compound  theory  remark  Young's modulus [GPa]
amorphous SiAlBOxNy (Si:Al:B = 72:19:9, O:N = 50:50)  ML-r2SCAN+rVV10  a learned potential made the glass  160